Calculated results with some random noise added

Crystal	Case	Theory	Result
2H-aluminium nitride	Be<sub>Al</sub>-V<sub>N</sub>	approximate DFT-HSE06	double donor level (+2/+1) above E<sub>v</sub> 1.93 eV
4H-carborundum	B<sub>C</sub>-B<sub>Si</sub>	approximate DFT-HSE06	acceptor level (0/−1) above E<sub>v</sub> 1.79 eV